Machine-learning estimates:

1. Sc6As3P2Se in C2/m, neutral As monovacancy, As-rich limit: ML-DFT (r2SCAN) formation enthalpy 3.8 eV
2. ZrMo2Ga in Fm-3m, neutral Mo monovacancy, Mo-rich limit: ML-DFT (LDA) formation enthalpy -0.1 eV
3. NiPtAg2 in P4/mmm, neutral Ni vacancy, Ni-rich: ML-DFT (r2SCAN) formation enthalpy 0.6 eV
4. Dy4GeSe3 in I4/mmm, neutral Dy monovacancy, Dy-rich limit: ML-DFT (r2SCAN) formation enthalpy 2.1 eV
5. YAuSi2 in P21/m, neutral Au vacancy, Au-rich: ML-DFT (r2SCAN) formation enthalpy 1.1 eV
6. RbRe3H3N7 in P3m1, neutral N monovacancy, N-rich limit: ML-DFT (r2SCAN) formation enthalpy 1.1 eV
7. CaLaAuIn in F-43m, neutral Ca vacancy, Ca-rich: ML-DFT (r2SCAN) formation enthalpy 1.7 eV
8. AuFO2 in R-3m, neutral O monovacancy, O-rich limit: ML-DFT (r2SCAN) formation enthalpy 0.8 eV